ML estimates

ML-GGA-PBEsol run on Au1 Ti6 Y1 (space group Pm-3, no. 200) finished: density of states at the Fermi level = 1.26 per eV per atom